Neural-network predictions (not first-principles results):

1. KAlO2 [Pbca], Pd on Al's site: an ML model of the study of a defect (r2SCAN, against HSE06's band edges, with one trapped carrier's self-interaction removed) (remark: further charges may be stable) E_f(defect) at EF = (EV + EC)/2 for the most favorable chemical potentials 2.30 eV